Neural-network predictions for possibly hypothetical materials (not calculations):

ML-r2SCAN+rVV10 with HSE06 band edges run on K2AgSb [No. 63], Ag-site Sr (remark: further charges may be stable) finished: donor level (1+/0) above Ev = 1.45 eV